Rough figures, taken from calculations and perturbed at random

{"formula": "polar orthorhombic HfO2", "case": "C on O's site next to Si on Hf's site", "xc": "approximate HSE06", "binding energy associated with C_O(-2) + Si_Hf(0) → C_O–Si_Hf(-2) [eV]": 0.74}
{"formula": "wurtzite GaN", "case": "substitutional B on the Ga sublattice paired with Ca replacing a Ga atom", "xc": "approximate HSE06", "energy lowering upon pairing, B_Ga(+1) + Ca_Ga(0) → B_Ga–Ca_Ga(+1) [eV]": 0.89}
{"formula": "HfZrO4", "sg": "Pc", "case": "1NN complex of F substituting for O with Y occupying one Hf site, an ordered alloy", "xc": "approximate HSE06", "charge-conserving binding energy for F_O(-1) + Y_Hf(-1) → F_O–Y_Hf(-2) [eV]": -0.02}